Estimates, from a fitted model

# ML-estimated ε_0; ML-estimated band gap energy [eV]; ML-estimated highest Γ-point phonon frequency [cm⁻¹]; ML-estimated modulus of compression [GPa]; ML-estimated formation enthalpy [eV per atom]
Tl₃RuI₁₂, 9, 0.88, 200, 11.1, -0.30
Ce₃Lu₄Mn₃O₁₈, 21, 2.01, 720, 167, -3.23
Zn₅In₂Te₈ (F-43m, No. 216), 11, 1.74, 190, 37.9, -0.52
CsGdNb2O7, 52, 3.62, 910, 90, -3.06
CdYAlO4, 12, 4.28, 720, 152, -3.02
LiP₂H₃O₇ (C2/m, No. 12), 5.4, 7.85, 2500, 30.0, -2.01
AgTa0.48Nb0.52O3, 400, 2.77, 800, 154, -2.15
ScCu₂SbO₆, 14, 2.51, 760, 140, -1.91
Fe2SiSe0.32O3.68, 9, 2.63, 940, 127, -2.09
CaNdMn₁.₃Fe₀.₇O₆.₀₄, 26, 1.36, 700, 171, -2.73
Ni₇Se₆Cl₂O₁₈ (R-3, No. 148), 7.4, 3.50, 810, 66, -1.08
Ge₂N₂S, 9, 3.13, 810, 71, -0.29
Nd₂In₂Hg₂MoO₁₀, 22, 2.88, 740, 134, -2.19
Sr₂ZnSeO₆, 15, 3.85, 770, 139, -2.20
R-3 SrGeB2O6, 9, 5.89, 1300, 125, -2.70
Ba₂P₂HfO₉ (P-1, No. 2), 10, 6.16, 1100, 72, -3.31